Surrogate-model predictions for possibly hypothetical materials

Crystal, Symmetry, Case, Theory, Remark, Result
Zn2Ga6RuPt(100) slab, "C2, no. 5", -, ML-r²SCAN, -, vacuum work function 4.37 eV
Fm-3m TaN(100) on R-3m RbNdSe2(0001), -, -, ML-r2SCAN+rVV10 with HSE06 band edges, this method failed a lab check; 4f levels left out, Schottky barrier Φn 2.34 eV
monolayer ZrS3 on 1T-TaS2, -, -, ML-r2SCAN+rVV10 with HSE06 band edges, this method failed a lab check, Schottky barrier Φn 0.64 eV
KAgThS3, "Cmcm, no. 63", -, ML-r²SCAN, -, bulk modulus K 30.4 GPa
Ti3Zn3W, "Fd-3m, no. 227", "Zn vacancy diffusion, path: the easiest", ML-r2SCAN on a learned potential's paths, -, migration energy ΔEm 0.75 eV
Tl3TaSe2S2, "Fmm2, no. 42", -, ML-r2SCAN+rVV10, -, shear elastic modulus 8.2 GPa
CsY3Zr5N9, P-6, -, ML-r2SCAN+rVV10, -, bulk modulus K 169 GPa
Co3Ga, "P6_3/mmc, no. 194", "neutral Vac_Ga, Ga-rich", ML-r²SCAN, -, E_form 1.86 eV
SeO3, Pm-3m, (110) surface, ML-r²SCAN, -, vacuum work function 6.96 eV
a-Ga22.2Sr11.1Y11.1O44.4N11.1, -, -, an ML model of a learned potential, -, dens. 4.53 g/cm3
Cs4Al2S5, "P-1, no. 2", Vac_S, ML-HSE06, further charges may be stable, (+/0) defect level above the top of the valence band 2.09 eV
RuPdIn2(110) slab, "Fm-3m, no. 225", -, an ML model of the study of adsorption in HSE06+D4 (starting from r2SCAN's structures), -, HSE06+D4 adsorption energy of hydrogen -0.62 eV